Values estimated by a neural network for known or invented materials (not simulated directly):

* Cs₂TaSe₆ (space group C2/m): ML-r2SCAN+rVV10 zero-point energy (ZPE) 22 meV per atom
* Mn(SO₂)₂(PF₆)₂ (space group Fdd2): ML-r2SCAN+U zero-point energy (ZPE) 75 meV per atom
* AsPRh₂S₈ (space group P1̄): ML-r2SCAN+rVV10 zero-point energy (ZPE) 48 meV per atom
* ordered MgTe₀.₈S₀.₂ (space group R3m): ML-r2SCAN+rVV10 zero-point energy (ZPE) 32 meV per atom
* Nb₃SbV₆O₂₄ (space group R3): ML-r²SCAN zero-point energy (ZPE) 72 meV per atom
* Ba4SrCaSb4 (space group P21/c): ML-r2SCAN+rVV10 zero-point energy (ZPE) 17 meV per atom
* YMoSe₃ (space group Pnma): ML-r2SCAN+U zero-point energy (ZPE) 28 meV per atom
* LaCo8Si12 (space group I4/mmm): ML-r²SCAN zero-point energy (ZPE) 51 meV per atom
* AgSCAs (space group Pnnm): ML-r²SCAN zero-point energy (ZPE) 53 meV per atom
* Cs₂PaSe₃ (space group Cmcm): ML-r2SCAN+rVV10 zero-point energy (ZPE) 17 meV per atom
* YNi₂O₄ (space group C2/c): ML-r²SCAN zero-point energy (ZPE) 67 meV per atom
* Ra2Sr2CdI8Br6 (space group C2/c): ML-r2SCAN+rVV10 zero-point energy (ZPE) 15 meV per atom
* MnLu2S4 (space group C2/m): ML-r²SCAN zero-point energy (ZPE) 35 meV per atom
* Sr₆Mg₇H₂₆ (space group Immm): ML-r²SCAN zero-point energy (ZPE) 125 meV per atom
* Tl₂NaGaF₆ (space group R3̄m): ML-r2SCAN+U zero-point energy (ZPE) 39 meV per atom
* BaAsP (space group Pm): ML-r²SCAN zero-point energy (ZPE) 28 meV per atom